Machine-learning estimates for real and hypothetical materials

Within ML-r2SCAN, a VH2/AlN (000-1) Schottky junction is found to have an interface energy of 1.62 J/m². Within ML-r2SCAN, MoRh3 on InGaP2(110) is found to have an interface energy of 0.18 J/m². A (211)-oriented surface of YbGe3 (Pm-3m) was studied in ML-r2SCAN, where its work function equals 3.86 eV. Within ML-r2SCAN, Be2MgN2 (I4/mcm) is found to have a static dielectric constant of 12.5. Within ML-r2SCAN with HSE06 band edges, Br(Te) in Sr2TeF2 (I4/mmm) (in the growth that favours it most) (remark: further charges may be stable) is found to have a formation energy with Fermi level in mid gap of -0.63 eV. Within ML-r2SCAN+rVV10, a (101)-oriented surface of SnSbBS4 (P21) (from the bulk band edges) is found to have an ionization potential of 5.67 eV. the PbTi0.25Hf0.75O3/Ca0.5Pb0.5Sn0.5Ti0.5O3 heterojunction on PbHf0.75Ti0.25O3(001) was studied in an ML model of a dielectric-dependent hybrid with spin–orbit coupling (remark: this method failed a lab check), where its hole barrier from the first layer into the second equals -0.09 eV. 65.3Al2O3·30.5SiO2·4.2Ta2O5 glass was studied in ML-r2SCAN (remark: a learned potential made the glass), where its predicted gap with tail states equals 4.20 eV. TiSc3Mg2S8 (R-3m) was studied in ML-r2SCAN, where its predicted band gap equals 0.34 eV. 85.7SiO2·11.4B2O3·2.9Al2O3 glass was studied in ML-r2SCAN (remark: a learned potential made the glass), where its static dielectric constant equals 3.76. N(S) in Li2K2SeS (P4mm) was studied in ML-r2SCAN with HSE06 band edges (remark: further charges may be stable), where its transition level above valence band (0/-1) equals 2.30 eV. amorphous Si50Ge30Al20 oxide was studied in ML-r2SCAN+rVV10 (remark: a learned potential made the glass), where its Young's modulus equals 63 GPa. Within ML-r2SCAN with HSE06 band edges, a VIr/BeTe (110) Schottky junction (remark: this method failed a lab check) is found to have an electron barrier of 1.69 eV. amorphous Si83Al10Mg7 oxide was studied in ML-r2SCAN (remark: a learned potential made the glass), where its formation energy equals -2.93 eV/atom. amorphous Si80Ti20 oxynitride with 26% N was studied in ML-r2SCAN (remark: a learned potential made the glass), where its formation energy equals -2.37 eV/atom. Within an ML model of the study of adsorption in HSE06 (starting from r2SCAN's structures), a (010)-oriented surface of RhCuZn3V (P-1) is found to have an adsorption energy of F by HSE06 of -0.67 eV. Within ML-r2SCAN+rVV10, Sb23Se66S11 glass (remark: a learned potential made the glass) is found to have a formation energy of -0.05 eV/atom. MgAg2Cl4 (I-42m) was studied in ML-r2SCAN, where its bulk modulus equals 20.4 GPa. Os(0001) on ScPO4(100) (zircon structure) was studied in ML-r2SCAN+rVV10 (remark: this method failed a lab check), where its work of separation equals 0.86 J/m². an Im-3m Mo (100) contact to Pna21 MgSiN2 (010) was studied in ML-r2SCAN+rVV10 with HSE06 band edges (remark: this method failed a lab check), where its electron barrier equals 2.65 eV. Within ML-r2SCAN+rVV10, a (210)-oriented surface of Sr4MgO5 (I-4) is found to have an ionization potential of 3.62 eV. BaMn2P4O14 (P-1) was studied in ML-HSE06, where its electronic permittivity equals 2.93. CoSbS3 (C2/m) was studied in ML-r2SCAN, where its shear modulus equals 16.8 GPa. The (011) surface of ScGeF7 (P21/m) (from the bulk band edges) was studied in ML-HSE06, where its ionization potential equals 12.06 eV. Within ML-r2SCAN, a (116)-oriented surface of FePt4Al3 (I4/mmm) is found to have a work function of 4.73 eV. Mn2YCe4La2N3 (Pm) was studied in ML-r2SCAN+rVV10, where its shear modulus equals 34.3 GPa. Within ML-r2SCAN+rVV10 with HSE06 band edges, a P6/mmm BaAg5 (11-21) contact to R-3m CaCN2 (01-12) (remark: this method failed a lab check) is found to have an electron barrier of 2.20 eV. Mg4OTe3 (Cc) was studied in ML-r2SCAN, where its mean lattice thermal conductivity with one isotope of each element at 300 K by the Boltzmann equation in r2SCAN equals 2.89 W/(m K). Within ML-r2SCAN, a (100)-oriented surface of Mg2SiGeSe2O12 (P1) is found to have a surface energy of 0.84 J/m2. Within ML-r2SCAN+rVV10 with HSE06 band edges, Cmce KO(111) on P21/c La2SiO5(010) is found to have a valence offset (film less substrate) of 1.97 eV. Zr3In on InAs(001) was studied in ML-r2SCAN with HSE06 band edges (remark: this method failed a lab check), where its electron barrier equals -0.49 eV. Within ML-r2SCAN+rVV10, monolayer ZrNCl in contact with Zn (0001) is found to have a unrelaxed work of separation of 0.31 J/m².